Properties predicted by machine learning for possibly hypothetical materials

[ML-DFT-r2SCAN] Ca5(BO3)3Cl (P1), (100) surface: surface formation energy = 0.83 J/m²
[ML-DFT-HSE06] BaLi9Al3Ga2S10 (Fddd, no. 70): high-frequency dielectric constant ε_∞ = 4.77
[ML-DFT-r2SCAN] a-Al2O3 with a SbZr metal gate (remark: a learned potential made the glass): work of separation with slabs frozen at the interface geometry = 0.89 J/m²
[ML-DFT-HSE06] Ge9Se70Si21 glass (remark: a learned potential made the glass): estimated gap without tail states = 2.65 eV